Estimates from a network trained on simulations for possibly hypothetical materials (not first-principles results):

ML-HSE06 run on amorphous Sb15Al12Se73 (remark: a learned potential made the glass) finished: estimated Eg (without band tails) = 1.7 eV
ML-r2SCAN+D3 run on Sb-As-Ga glass (23 at.% As and 17 at.% Ga, balance Sb) (remark: a learned potential made the glass) finished: estimated Eg (without band tails) = 1.1 eV
ML-r2SCAN run on amorphous Si63Sr31Ti6 oxynitride with 26% N (remark: a learned potential made the glass) finished: estimated Eg including tail states = 2.6 eV
ML-HSE06 run on Si28.1Sc7.5O58.7N5.8 glass (remark: a learned potential made the glass) finished: estimated Eg including tail states = 4.9 eV
ML-r2SCAN run on Te-La-O glass (cation ratio Te:La = 70:30) (remark: a learned potential made the glass) finished: estimated Eg including tail states = 2.7 eV
ML-HSE06 run on Ta24.8Al7.4O56.9N10.8 glass (remark: a learned potential made the glass) finished: estimated Eg including tail states = 3.7 eV
ML-r2SCAN run on Sr-Si-Sc-O glass (cation ratio Sr:Si:Sc = 41:41:18) (remark: a learned potential made the glass) finished: estimated Eg including tail states = 4.3 eV
ML-HSE06 run on Te-S-Ge-As glass (28 at.% S, 24 at.% Ge and 4 at.% As, balance Te) (remark: a learned potential made the glass) finished: estimated Eg (without band tails) = 1.7 eV
ML-r2SCAN+D3 run on In-S-Sb-Te glass (22 at.% S, 19 at.% Sb and 12 at.% Te, balance In) (remark: a learned potential made the glass) finished: estimated Eg (without band tails) = 1.3 eV
ML-HSE06 run on Mg-Al-Sc-O glass (cation ratio Mg:Al:Sc = 47:44:9) (remark: a learned potential made the glass) finished: estimated Eg including tail states = 4.8 eV
ML-HSE06 run on Si-Mg-Al-O glass (cation ratio Si:Mg:Al = 53:40:7) (remark: a learned potential made the glass) finished: estimated Eg including tail states = 5.4 eV
ML-r2SCAN+D3 run on Se-Sb-As-Ge glass (17 at.% Sb, 10 at.% As and 8 at.% Ge, balance Se) (remark: a learned potential made the glass) finished: estimated Eg (without band tails) = 1.6 eV
ML-r2SCAN run on Ta16.9Si9.6La6.6O58.2N8.7 glass (remark: a learned potential made the glass) finished: estimated Eg including tail states = 3.2 eV
ML-r2SCAN run on Ta-Mg-Si-O glass (cation ratio Ta:Mg:Si = 52:29:19) (remark: a learned potential made the glass) finished: estimated Eg including tail states = 3.8 eV
ML-HSE06 run on Se-Ge-Ga-Si glass (25 at.% Ge, 9 at.% Ga and 7 at.% Si, balance Se) (remark: a learned potential made the glass) finished: estimated Eg (without band tails) = 2.3 eV
ML-r2SCAN run on amorphous Al50As50 oxide (remark: a learned potential made the glass) finished: estimated Eg including tail states = 3.6 eV
ML-HSE06 run on Si22Sr19.6O47.9N10.5 glass (remark: a learned potential made the glass) finished: estimated Eg including tail states = 4.2 eV
ML-HSE06 run on amorphous Sb90Ta10 oxide (remark: a learned potential made the glass) finished: estimated Eg including tail states = 3.5 eV
ML-r2SCAN run on Si-Al-Ta-O glass (cation ratio Si:Al:Ta = 50:30:20) (remark: a learned potential made the glass) finished: estimated Eg including tail states = 3.8 eV
ML-r2SCAN+D3 run on As-S-Se glass (33 at.% S and 10 at.% Se, balance As) (remark: a learned potential made the glass) finished: estimated Eg (without band tails) = 1.7 eV
ML-HSE06 run on Si22.5Y7.3Ta6.5O46.5N17.2 glass (remark: a learned potential made the glass) finished: estimated Eg including tail states = 3.9 eV
ML-r2SCAN run on Si-Mg-Ta-O glass (cation ratio Si:Mg:Ta = 74:21:5) (remark: a learned potential made the glass) finished: estimated Eg including tail states = 4.2 eV
ML-HSE06 run on Si-Y-Al-O glass (cation ratio Si:Y:Al = 75:23:2) (remark: a learned potential made the glass) finished: estimated Eg including tail states = 5.9 eV
ML-r2SCAN run on Sr-Si-La-O glass (cation ratio Sr:Si:La = 44:28:28) (remark: a learned potential made the glass) finished: estimated Eg including tail states = 4.0 eV
ML-r2SCAN+D3 run on Se-Ge-Si glass (19 at.% Ge and 9 at.% Si, balance Se) (remark: a learned potential made the glass) finished: estimated Eg (without band tails) = 1.8 eV
ML-HSE06 run on Si23.8Al9.8Ti2.5O56.8N7 glass (remark: a learned potential made the glass) finished: estimated Eg including tail states = 3.8 eV
ML-HSE06 run on S-As-Sb glass (21 at.% As and 8 at.% Sb, balance S) (remark: a learned potential made the glass) finished: estimated Eg (without band tails) = 2.5 eV
ML-r2SCAN run on Si28.9Al10.2O36.5N24.4 glass (remark: a learned potential made the glass) finished: estimated Eg including tail states = 3.7 eV
ML-HSE06 run on S-Ge-Si glass (18 at.% Ge and 6 at.% Si, balance S) (remark: a learned potential made the glass) finished: estimated Eg (without band tails) = 3.2 eV
ML-r2SCAN+D3 run on S-La-Ge glass (18 at.% La and 7 at.% Ge, balance S) (remark: a learned potential made the glass) finished: estimated Eg (without band tails) = 2.1 eV
ML-r2SCAN run on Si-Mg-Al-O glass (cation ratio Si:Mg:Al = 48:28:24) (remark: a learned potential made the glass) finished: estimated Eg including tail states = 4.3 eV
ML-HSE06 run on amorphous Ta63Si37 oxide (remark: a learned potential made the glass) finished: estimated Eg including tail states = 4.9 eV